Estimated by a model fitted to DFT

Compound & Functional & Remark & Result \\
\hline
Tc(0001)/V$_3$Sb(110) junction & ML-predicted r2SCAN+rVV10 & - & ideal work of separation (W$_{sep}$) 5.52 J/m² \\
CoAl(110)/Sr(0001) junction & ML-predicted r2SCAN+rVV10 & - & ideal work of separation (W$_{sep}$) 2.11 J/m² \\
Ni(001)/Ta-ended TaB$_2$(0001) (aluminium diboride structure) interface & ML-predicted r2SCAN+rVV10 & this method has passed no lab check, and failed one on pairs that react & separation work 5.43 J/m² \\
NiAl(110)/Bi$_2$O$_3$(010) (bismite structure) interface & ML-predicted r2SCAN+rVV10 & this method failed a lab check: a work of adhesion's change between two substrates & separation work 0.87 J/m² \\
P63/mmc Ti2AlC(0001) on P63/mmc NbSe2(0001) & ML-predicted r2SCAN+rVV10 & - & ideal work of separation (W$_{sep}$) 3.28 J/m² \\
CoGa(110)/cubic C(110) junction & ML-predicted r2SCAN+rVV10 & this method failed a lab check: work of separation & ideal work of separation (W$_{sep}$) 3.9 J/m² \\
Al(001)/Nb$_2$O$_5$(110) (B-type pentoxide structure) interface & ML-predicted r2SCAN+rVV10 & this method failed a lab check: a work of adhesion's change between two substrates & separation work 1.26 J/m² \\
TaN(10$\bar{1}$0) (P$\bar{6}$m2)/MgPd(110) junction & ML-predicted r2SCAN+rVV10 & - & ideal work of separation (W$_{sep}$) 1.79 J/m² \\
P-3m1 Ni2In3(10-10) on Cmcm Ca3VN3(010) & ML-predicted r2SCAN+rVV10 & this method failed a lab check: work of separation & ideal work of separation (W$_{sep}$) 1.34 J/m² \\
IrGe(011)/Hf$_5$Te$_4$(110) junction & ML-predicted r2SCAN+rVV10 & - & ideal work of separation (W$_{sep}$) 1.76 J/m² \\
Be(0001)/V$_2$O$_5$(001) (shcherbinaite structure) interface & ML-predicted r2SCAN+rVV10 & this method failed a lab check: a work of adhesion's change between two substrates & separation work 2.01 J/m² \\
Ag$_3$Sn(001)/ScGe$_2$(010) junction & ML-predicted r2SCAN+rVV10 & - & ideal work of separation (W$_{sep}$) 1.73 J/m² \\
Nb$_5$N$_6$(0001)/ErMg(100) junction & ML-predicted r2SCAN+rVV10 & - & ideal work of separation (W$_{sep}$) 3.19 J/m² \\
TiNiSn(110)/CaHBr(001) junction & ML-predicted r2SCAN+rVV10 & - & ideal work of separation (W$_{sep}$) 0.27 J/m² \\
CdF$_2$(110)/GdTaO$_4$(001) junction & ML-predicted r2SCAN+rVV10 & - & ideal work of separation (W$_{sep}$) 1.49 J/m² \\
Ca(100)/tetragonal GeO$_2$(100) junction & ML-predicted r2SCAN+rVV10 & this method failed a lab check: work of separation & ideal work of separation (W$_{sep}$) 2.59 J/m² \\
TiSi$_2$(001) (Fddd)/CuAl(001) junction & ML-predicted r2SCAN+rVV10 & - & ideal work of separation (W$_{sep}$) 2.87 J/m² \\
HfMo$_2$(110)/LaGaO$_3$(100) junction & ML-predicted r2SCAN+rVV10 & this method failed a lab check: work of separation & ideal work of separation (W$_{sep}$) 3.14 J/m² \\
ZrMo$_2$(111)/Ta(110) junction & ML-predicted r2SCAN+rVV10 & - & ideal work of separation (W$_{sep}$) 5.7 J/m² \\
Pm-3m CsAu(110) on Pnma SrSnO3(010) & ML-predicted r2SCAN+rVV10 & - & ideal work of separation (W$_{sep}$) 0.98 J/m² \\
Pm-3m YPd3(111) on P4/mmm FeNi(001) & ML-predicted r2SCAN+rVV10 & - & ideal work of separation (W$_{sep}$) 3.21 J/m² \\
Pt$_2$Ge$_3$(001)/NbP(001) junction & ML-predicted r2SCAN+rVV10 & - & ideal work of separation (W$_{sep}$) 3.56 J/m² \\
Pm-3m YbHg(110) on P6/mmm MgB2(0001) & ML-predicted r2SCAN+rVV10 & - & ideal work of separation (W$_{sep}$) 3.13 J/m² \\
P-62m CaAgAs(10-10) on R-3m CuGaO2(01-12) & ML-predicted r2SCAN+rVV10 & - & ideal work of separation (W$_{sep}$) 1.01 J/m² \\
TaIr$_3$(110)/Mo$_3$Ge(110) junction & ML-predicted r2SCAN+rVV10 & - & ideal work of separation (W$_{sep}$) 6.22 J/m² \\
TiAl(110)/ScB$_2$(0001) junction & ML-predicted r2SCAN+rVV10 & - & ideal work of separation (W$_{sep}$) 5.69 J/m² \\
VNi$_3$(101)/hexagonal Co(10$\bar{1}$1) junction & ML-predicted r2SCAN+rVV10 & - & ideal work of separation (W$_{sep}$) 5.07 J/m² \\
RuTe$_2$(110)/GaSb(110) junction & ML-predicted r2SCAN+rVV10 & - & ideal work of separation (W$_{sep}$) 1.1 J/m² \\
Os(10$\bar{1}$1)/NbAs(103) junction & ML-predicted r2SCAN+rVV10 & - & ideal work of separation (W$_{sep}$) 3.85 J/m² \\
NiGe(011)/SrMg$_2$Bi$_2$(0001) junction & ML-predicted r2SCAN+rVV10 & this method failed a lab check: work of separation & ideal work of separation (W$_{sep}$) 1.15 J/m² \\
NbPd$_3$(001)/TbTe(100) junction & ML-predicted r2SCAN+rVV10 & - & ideal work of separation (W$_{sep}$) 2.29 J/m² \\
P2/c LuTaO4(010) on I41/a CaWO4(112) & ML-predicted r2SCAN+rVV10 & - & ideal work of separation (W$_{sep}$) 1.11 J/m² \\